Estimates, from a fitted model

# ML-estimated forbidden gap [electron volts]; ML-estimated ion-clamped dielectric constant
ZnH<sub>2</sub>S<sub>2</sub>O<sub>8</sub>: 7.0 2.60
V<sub>0.9</sub>P<sub>0.1</sub>O<sub>2</sub>: 1.1 5.6
LaV2BiO8: 2.6 4.82
K2CrAgS4: 1.5 4.96
Zn<sub>3</sub>PO<sub>5</sub>F: 5.5 2.87
K<sub>2</sub>Y<sub>2</sub>Zr<sub>3</sub>O<sub>10</sub>: 5.1 3.83
Li<sub>2</sub>In<sub>2</sub>Ge<sub>0.7</sub>Si<sub>0.3</sub>S<sub>6</sub>: 3.4 4.83
KYP<sub>2</sub>S<sub>6</sub>: 3.1 4.84
Rb<sub>2</sub>Zn<sub>0.01</sub>Cd<sub>0.99</sub>Hg<sub>3</sub>Ga<sub>2</sub>Se<sub>8</sub>: 2.0 5.9
NbCu<sub>2</sub>S<sub>4</sub>Ge: 1.7 7.9
Ca<sub>2</sub>Mo<sub>3</sub>O<sub>8</sub>: 1.2 5.3
Bi<sub>0.46</sub>Sb<sub>1.54</sub>Se<sub>2.9</sub>S<sub>0.1</sub>: 1.0 16.4
Ag<sub>2</sub>S<sub>0.98</sub>O<sub>0.02</sub>: 1.0 8.7
K<sub>3</sub>Be<sub>2</sub>F<sub>7</sub>: 10.2 1.82
Ba<sub>3</sub>Ga<sub>2</sub>As<sub>4</sub>: 1.0 9.5
MnInGaSe<sub>4</sub>: 2.3 6.4
Er<sub>1.9</sub>Ho<sub>0.1</sub>Pd<sub>2</sub>O<sub>7</sub>: 1.5 7.2
F-43m Zn<sub>0.37</sub>Cd<sub>0.63</sub>Te: 1.8 7.2
RbScSe<sub>2</sub>: 2.4 5.6
Si<sub>0.95</sub>P<sub>0.05</sub>: 1.1 11.7
SrTiAg4S5: 1.6 6.7
SiS0.4C0.6: 2.2 6.9
Rb<sub>1.56</sub>Ni<sub>1.01</sub>Ti<sub>6.99</sub>O<sub>16</sub>: 2.5 4.58
Bi<sub>0.37</sub>Sb<sub>1.63</sub>Te<sub>3</sub>: 0.18 45.6
Cu<sub>1.92</sub>O<sub>0.9</sub>N<sub>0.1728</sub>P<sub>0.0072</sub>: 2.4 6.3
aluminium oxyfluoride: 9.9 2.38
Rb<sub>0.89</sub>K<sub>3.11</sub>P<sub>3</sub>: 1.3 5.4
Ho3LaSe6: 1.5 7.6
PbTiTa<sub>2</sub>S<sub>0.1</sub>O<sub>7.9</sub>: 3.3 5.5
ScKSe<sub>2</sub>: 2.4 5.7
Ag<sub>2</sub>BaSiSe<sub>4</sub>: 1.8 6.4
VNa(BrO<sub>4</sub>)<sub>2</sub>: 2.7 3.73